Estimated by a model fitted to DFT

According to estimated r²SCAN+rVV10, the TbZn(110)/Ni₃P(110) interface has an interfacial work of separation of 2.9 J/m2.